Surrogate-model predictions

Formula & Functional & Remark & Result \\
\hline
TiAl3-type NbGa$_3$(101) grown on D8m V$_5$Si$_3$(100) & ML-predicted r²SCAN+rVV10 & - & separation work 3.9 J/m^2 \\
Pm-3m LaMg(100) on Fm-3m MgO(100) & ML-predicted r²SCAN+rVV10 & this method failed a lab check: work of separation & separation work 0.44 J/m^2 \\
Sr(111)/orthorhombic perovskite-type SrHfO$_3$(001) & ML-predicted r²SCAN+rVV10 & this method failed a lab check: a work of adhesion's change between two substrates & ideal work of separation (W$_{sep}$) 0.92 J/m^2 \\
L12 Ni$_3$Si(111) grown on L12 TmIn$_3$(111) & ML-predicted r²SCAN+rVV10 & - & separation work 2.79 J/m^2 \\